# Surrogate-model predictions for known or invented materials

## SrCoZnGe2 (space group I-4m2)
ML-r²SCAN results
elastic constant (C66): 43.8 GPa